Machine-learning estimates, not calculations

WTe$_2$(001) (Pmn2$_1$) covered by Re(10$\bar{1}$1) (P6$_3$/mmc) | ML-predicted r²SCAN+rVV10 | work of separation 1.5 J m⁻²
Ta(110)–AlPO$_4$(10$\bar{1}$2) (berlinite structure) interface | ML-predicted r²SCAN+rVV10 (remark: this method failed a lab check: a work of adhesion's change between two substrates) | work of separation 1.76 J m⁻²